Neural-network predictions for possibly hypothetical materials (not calculations).

ML-r²SCAN+rVV10 gives fcc Ag (111) on rhombohedral NaScO2 (10-14) (remark: this method failed a lab check) a work of separation of 0.70 J/m2.

ML-r²SCAN+rVV10 gives Cc Cu2SnS3(010) on P-3m1 Ti2O(0001) (remark: this method failed a lab check) a work of separation of 3.63 J/m2.

ML-r²SCAN+rVV10 gives cubic Cs2TeBr6 (100) on zinc-blende ZnTe (100) (remark: this method failed a lab check) a work of separation of 0.20 J/m2.

ML-r²SCAN+rVV10 predicts that hexagonal LiO (0001) on orthorhombic ZnGeN2 (100) (remark: this method failed a lab check) has a work of separation of 1.16 J/m2.

ML-r²SCAN+rVV10 gives bcc Li (110) on tetragonal SrMoO4 (001) (remark: this method failed a lab check) a work of separation of 1.16 J/m2.

ML-r²SCAN+rVV10 gives rhombohedral KSmS2 (10-14) on tetragonal InGaSb2 (100) [zincblende (110)] (remark: this method failed a lab check) a work of separation of 0.41 J/m2.

ML-r²SCAN+rVV10 predicts that P4/nmm CaHBr(001) on P31c Si3N4(10-10) (remark: this method failed a lab check) has a work of separation of 0.51 J/m2.

ML-r²SCAN+rVV10 gives tetragonal AlInP2 (100) [zincblende (110)] on tetragonal BaSrTi2O6 (110) [perovskite (100)] (remark: this method failed a lab check) a work of separation of 1.16 J/m2.

ML-r²SCAN+rVV10 gives monoclinic NbSe3 (001) on cubic MgAl2O4 (111) (remark: this method failed a lab check) a work of separation of 1.16 J/m2.

ML-r²SCAN+rVV10 gives P-3m1 Sm2O2S(0001) on P42/mnm GeO2(110) (remark: this method failed a lab check) a work of separation of 0.99 J/m2.

ML-r²SCAN+rVV10 gives orthorhombic Si2N2O (110) on tetragonal Sn (110) (remark: this method failed a lab check) a work of separation of 1.18 J/m2.

ML-r²SCAN+rVV10 gives orthorhombic LaFeO3 (100) on monoclinic TaSe3 (10-2) (remark: this method failed a lab check) a work of separation of 0.50 J/m2.

ML-r²SCAN+rVV10 gives P21/m ZrSe3(001) on I-42d SiO2(001) (remark: this method failed a lab check) a work of separation of 0.49 J/m2.

ML-r²SCAN+rVV10 gives Pna21 BiInO3(100) on Ia-3d Y3Al5O12(110) (remark: this method failed a lab check) a work of separation of 2.33 J/m2.

ML-r²SCAN+rVV10 gives tetragonal Y2BiO2 (101) on cubic CoO (100) (remark: this method failed a lab check) a work of separation of 1.20 J/m2.

ML-r²SCAN+rVV10 gives cubic SrHg (100) on cubic SrTl (110) (remark: this method failed a lab check) a work of separation of 1.41 J/m2.